Estimates, from a fitted model

By comparison, the ML-estimated thermal conductivity of Si3S3.1535W0.5565O0.22 is 3.11 W/(m K). By comparison, the ML-estimated thermal conductivity of SbSiO₃ is 3.59 W/(m K). By comparison, the ML-estimated thermal conductivity of MnNiSn is 4.01 W/(m K). By comparison, the ML-estimated thermal conductivity of SiZn₈Sn₃ is 80 W/(m K). By comparison, the ML-estimated thermal conductivity of KZn4Sb3S12 is 1.05 W/(m K). By comparison, the ML-estimated thermal conductivity of Tl₅NaS₈ is 0.59 W/(m K).